Q: What does ML-r²SCAN+rVV10 with HSE06 band edges give for the MgF2(100) (rutile structure)–Na(110) interface?
A: The electron barrier height is 1.20 eV.

Task: estimate the ML-r²SCAN+rVV10 with HSE06 band edges result for the YAlO3(100) (orthorhombic perovskite structure)–Ga(010) interface.
Answer: electron barrier height 3.08 eV

Task: estimate the ML-r²SCAN+rVV10 with HSE06 band edges result for the Zr-terminated SrZrO3(101) (orthorhombic perovskite structure)–Fe(110) interface.
Answer: electron barrier height 1.85 eV

Task: estimate the ML-r²SCAN+rVV10 with HSE06 band edges result for the Sr-terminated SrSnO3(010) (orthorhombic perovskite structure)–TiAl(101) interface.
Answer: electron barrier height -0.21 eV